Ag12PdAu4N3 [R-3m] was studied in ML-r2SCAN meta-GGA, where its modulus of elasticity equals 78 GPa.
Within ML-r2SCAN meta-GGA, Sr2ZnI6 [P-31m] is found to have a modulus of elasticity of 12.5 GPa.
Within ML-r2SCAN meta-GGA, KGaO2 [Pbca] is found to have a modulus of elasticity of 88 GPa.
Within ML-r2SCAN+rVV10, GeWO4 [C2/c] is found to have a modulus of elasticity of 117 GPa.